Machine-learning estimates, not calculations

Task: estimate the surrogate hybrid DFT (HSE06) result for the Ba–C complex (Ba_Si–C_N) in beta-silicon nitride in P63/m, #176.
Answer: binding energy (positive if they attract) (Ba_Si(+1) + C_N(+1) → Ba_Si–C_N(+2)) 2.31 eV

Q: What does surrogate hybrid DFT (HSE06) give for the Si–N complex (Si_Ga–N_i) in gallium arsenide?
A: The binding energy (positive if they attract) (Si_Ga(+1) + N_i(-1) → Si_Ga–N_i(0)) is 0.96 eV.

Task: estimate the ML-hybrid DFT (HSE06) result for Mo on In's site next to Mo on In's site in zinc-blende InP in F-43m.
Answer: binding energy (positive if they attract) (Fermi level at the conduction band's bottom) 0.57 eV

Q: What does ML-predicted hybrid DFT (HSE06) give for the La–Cr complex (La_Zr–Cr_i) in m-zirconia?
A: The binding energy (positive if they attract) (La_Zr(-1) + Cr_i(+1) → La_Zr–Cr_i(0)) is 0.5 eV.

Task: estimate the surrogate hybrid DFT (HSE06) result for the Na–Y complex (Na_Al–Y_Al) in sapphire (alumina).
Answer: binding energy (positive if they attract) (Fermi level at the conduction band's bottom) 0.17 eV

Task: estimate the ML-predicted hybrid DFT (HSE06) result for the Li–Fe complex (Li_Si–Fe_i) in silicon.
Answer: binding energy (positive if they attract) (Li_Si(-1) + Fe_i(+1) → Li_Si–Fe_i(0)) 1.49 eV

Task: estimate the ML-estimated hybrid DFT (HSE06) result for the Br–Sc complex (Br_N–Sc_Ga) in gallium nitride.
Answer: binding energy (positive if they attract) (Br_N(0) + Sc_Ga(0) → Br_N–Sc_Ga(0)) 0.25 eV

Q: What does ML-predicted hybrid DFT (HSE06) give for Lu on Hf's site next to Na on Hf's site in monoclinic HfO2 in P21/c?
A: The binding energy (positive if they attract) (Lu_Hf(-1) + Na_Hf(0) → Lu_Hf–Na_Hf(-1)) is 0.49 eV.